Estimates, from a fitted model

# ML-estimated thermal conductivity [W/(m K)]; ML-estimated atomic volume [Å³]; ML-estimated bulk modulus [GPa]; ML-estimated Debye temperature [kelvin]; ML-estimated Young's modulus [GPa]
Cs3 Se2 Tl1: 0.51 42.8 13.3 101 15
LiCaBi: 2.63 25.9 36.7 235 61
GeMgAs2: 8.4 24.3 63 296 71
Al1 Gd3 S6: 1.32 22.4 74 285 80
YbI0.3Br2.7: 0.95 33.7 17.5 129 25
Al1 Au3 O6: 10.1 11.99 135 324 150
Cs2 Te2 Zr1: 0.75 41.8 18.1 130 26
As2 K4 Mg1: 1.25 37.4 16.9 194 19
LiB₀.₉₈Er₀.₀₂F₄: 2.87 12.53 10.2 255 17
NiPSe: 18.5 15.54 105 363 160
ordered HgSe₀.₂S₀.₈: 0.70 25.4 56 153 41
Br3 Ca1 Rb1: 0.85 35.0 17.7 161 23
Sc1.65Cu0.17Se2.83: 1.82 23.4 64 273 74
Cd1 Sb2 Si1 (space group I4̄2d): 4.58 29.2 56 224 64
Cs2 Gd2 Ge1 Mo4 O18: 1.97 16.92 52 281 61
GeSe₀.₉₆S₀.₀₄: 1.59 22.9 36.2 222 47